{"formula": "BC₇Ti₈", "sg": "Fm-3m, cubic", "xc": "ML-r²SCAN", "daylight through a 10 nm film [%]": 27.4}
{"formula": "B₃Be₉Cu₈", "sg": "R3m, rhombohedral", "xc": "ML-r²SCAN", "daylight through a 10 nm film [%]": 32.1}
{"formula": "Cu₄Ge₄Y₃", "sg": "Immm, orthorhombic", "xc": "ML-r²SCAN", "daylight through a 10 nm film [%]": 25.1}
{"formula": "Co₂Mg₄Sn₃", "sg": "C2/m, monoclinic", "xc": "ML-r²SCAN", "daylight through a 10 nm film [%]": 20.5}